Estimated by a model fitted to DFT

ML-predicted HSE06 gives Mo at a site normally held by Ga with the Si_Ga substitutional defect as its nearest neighbour in β-Ga2O3 an energy gain upon Mo_Ga(+1) + Si_Ga(+1) → Mo_Ga–Si_Ga(+2) of -0.33 eV.

ML-estimated HSE06 gives the first-neighbour pair formed by the Na_i defect and an extra K atom between lattice sites in C (Fd-3m) a binding energy of the pair in charge state 0 of 0.62 eV.

surrogate HSE06 gives a N atom occupying an O site paired with Na substituting for Zr in Hf0.5Zr0.5O2 in hafnia's polar orthorhombic form, with Hf and Zr in alternate (001) planes a binding energy for N_O(+5) + Na_Zr(-1) → N_O–Na_Zr(+4) of 3.32 eV.

surrogate HSE06 hybrid DFT gives a defect pair of a vanadium interstitial defect and a Bi substitutional in silicon a pair binding energy (energy released on pairing) for Bi_Si¹⁺ + vanadium_i¹⁺ ⇌ (Bi_Si–vanadium_i)²⁺ of -0.15 eV.

surrogate HSE06 gives Ga replacing an O atom next to a Cr atom at an interstitial site in rutile TiO2 a binding energy with the Fermi level at the host's own trapped hole's level of -0.65 eV.

estimated HSE06 gives the F_S-V_W pair in bulk 2H-WS2 a stabilization energy of the pair in F_S(0) + v_W(-2) → F_S–v_W(-2) of 2.33 eV.

estimated HSE06 gives the nearest-neighbour configuration of the Ga-on-As substitution and a single Ca atom replacing Ga in zinc-blende GaAs (F-43m) a defect-pair binding energy for Ca_Ga(-1) + Ga_As(+1) + h⁺ → Ca_Ga–Ga_As(+1) of 0.85 eV.

ML-predicted HSE06 predicts that the Cd_Hf substitutional defect adjacent to the N-on-O substitution in baddeleyite-type HfO2 has a stabilization energy of the pair in Cd_Hf(-2) + N_O(-1) → Cd_Hf–N_O(-3) of -0.54 eV.

estimated HSE06 predicts that a gallium atom occupying an arsenic site next to a germanium atom occupying a boron site in cubic BAs has a binding energy at E_F = the conduction band's bottom of 1.22 eV.

ML-estimated HSE06 gives the first-neighbour pair formed by the H interstitial and the Si vacancy in α-quartz SiO2 a charge-conserving binding energy for v_Si(0) + H_i(+1) → v_Si–H_i(+1) of 1.47 eV.

surrogate HSE06 gives F on C's site next to S on C's site in 4H-SiC an energy released by the reaction F_C(0) + S_C(0) → F_C–S_C(0) of 1.71 eV.

ML-predicted HSE06 gives a complex of In in place of one Si atom and an extra, interstitial F atom in zinc-blende SiGe (F-43m) (an ordered alloy) a binding energy with the Fermi level at the conduction band's bottom of -0.22 eV.